ML-r2SCAN meta-GGA gives the Ca2In–InAlAs2(110) interface a specific interfacial energy of -0.94 J/m².

an ML model of the study of a defect (r2SCAN, against HSE06's band edges) predicts that a Ta-on-Y substitution in Y3BiO6 (R-3) (remark: further charges may be stable) has a defect formation energy at mid-gap under the most favorable growth conditions of 3.16 eV.

ML-RPBE predicts that the (11-20) surface of Nb5Ag4Pd15 (R3m) has a RPBE Ead(CO) of -1.32 eV.

ML-r2SCAN+rVV10 predicts that amorphous Sb5Si63Se32 (remark: a learned potential made the glass) has a tensile modulus of 50.8 GPa.

ML-r2SCAN with HSE06 band edges gives the LaIr2–AlGaN2(000-1) interface (remark: this method failed a lab check) an Ec − EF at the interface of 2.43 eV.

an ML model of the study of adsorption in HSE06 (starting from r2SCAN's structures) gives the (0001) surface of Nb4NiS8 (P6_3/mmc) a DFT-HSE06 adsorption energy of atomic sulfur of 0.41 eV.

ML-r2SCAN meta-GGA predicts that a neutral Zn vacancy in La2MnZnC (P4/mmm) (Zn-rich) has a defect formation enthalpy ΔHf of 1.20 eV.

an ML model of the study of adsorption in HSE06+D4 (starting from r2SCAN's structures) predicts that the (201) surface of Ho2Cu2Ge (P4/mbm) has an E_ads(N) from HSE06+D4 of -1.44 eV.